Values estimated by a neural network for possibly hypothetical materials (not first-principles results).

| Formula | Symmetry | Functional | Result |
|---|---|---|---|
| LaWO4 | Cmcm | ML-r2SCAN+U | estimated aV (lowest direct gap) 0.8 eV |
| K3Hf5Sc4NO2 | P-3m1 | ML-r2SCAN | σ_abs/V for a small spherical nanoparticle in water at λ = 400–700 nm 21 μm²/μm³ |